Surrogate-model predictions for materials that may not exist (not simulated directly)

[ML-r2SCAN+rVV10] amorphous Zn49Ga48Zr3 oxide (remark: a learned potential made the glass): density = 5.32 g/cm³
[ML-r2SCAN+rVV10] amorphous Ge33P17Te50 (remark: a learned potential made the glass): density = 5.10 g/cm³
[ML-r²SCAN] melt-quenched amorphous cobalt-tantalum-silicon-boron (33 at.% Co, 9 at.% Ta, 39 at.% Si and 19 at.% B) (remark: a learned potential made the glass): density = 7.32 g/cm³
[ML-r2SCAN+rVV10] melt-quenched amorphous Hf-doped SrO (10 cation % Hf) (remark: a learned potential made the glass): density = 4.88 g/cm³
[ML-r2SCAN+rVV10] melt-quenched amorphous Si₃₂.₂Sr₇.₆O₃₆.₇N₂₃.₅ (remark: a learned potential made the glass): density = 3.06 g/cm³
[ML-r²SCAN] amorphous titanium-tantalum-silicon (41 at.% Ti, 34 at.% Ta and 25 at.% Si) (remark: a learned potential made the glass): density = 8.81 g/cm³
[ML-r2SCAN+rVV10] melt-quenched amorphous antimony-selenium (41 at.% Sb and 59 at.% Se) (remark: a learned potential made the glass): density = 5.22 g/cm³
[ML-r2SCAN+rVV10] melt-quenched amorphous Bi-Al-Ti-Si-O (cation ratio Bi:Al:Ti:Si = 36:30:22:12) (remark: a learned potential made the glass): density = 5.63 g/cm³
[ML-r²SCAN] amorphous Fe44B41Co15 (remark: a learned potential made the glass): density = 7.08 g/cm³
[ML-r2SCAN+rVV10] melt-quenched amorphous lutetium-indium-selenium (45 at.% Lu, 9 at.% In and 46 at.% Se) (remark: a learned potential made the glass): density = 8.72 g/cm³
[ML-r2SCAN+rVV10] melt-quenched amorphous B-Si-Li-O (cation ratio B:Si:Li = 56:37:7) (remark: a learned potential made the glass): density = 2.05 g/cm³
[ML-r²SCAN] amorphous titanium-tungsten-boron (59 at.% Ti, 30 at.% W and 11 at.% B) (remark: a learned potential made the glass): density = 9.00 g/cm³